Rough figures, taken from calculations and perturbed at random.

System: AlAs0.375P0.625/In0.1875Al0.8125As0.5625P0.4375 on AlP0.8125Sb0.1875(110); functional: approximate HSE06 with spin–orbit coupling; conduction-band edge of the second layer above that of the first layer: about 0.3 eV.
This section concerns a Si0.09375Ge0.90625/In0.4375Al0.5625P heterostructure, pseudomorphic on Ge(110) (remark: this method failed a lab check: barrier for electrons), whose conduction-band edge of the second layer above that of the first layer in approximate HSE06 with spin–orbit coupling is about 0.1 eV.
Property: conduction-band edge of the second layer above that of the first layer; system: GaSb/In0.375Al0.625As0.4375Sb0.5625 on GaSb(001); approximate HSE06 with spin–orbit coupling value: 0.3 eV.
Result for YSc0.5In0.5O3/SrTiO3 on SrTiO3(001) (remark: this method failed a lab check: barrier for electrons), approximate dielectric-dependent hybrid with spin–orbit coupling level, conduction-band edge of the second layer above that of the first layer: -2.8 eV.
For an InAs/AlAs0.25Sb0.75 heterostructure, pseudomorphic on AlAs0.25Sb0.75(001), approximate HSE06 with spin–orbit coupling gives the conduction-band edge of the second layer above that of the first layer as 1.08 eV.
